Estimates for ideal, clean interfaces

[ML-predicted r²SCAN+rVV10] I4/mcm Nb5Si3(101) on Pm-3m TbMg(110): work of separation = 2.47 J/m²
[ML-predicted r²SCAN+rVV10] cubic CsF(100)/orthorhombic BiInO3(110) stack: work of separation = 0.48 J/m²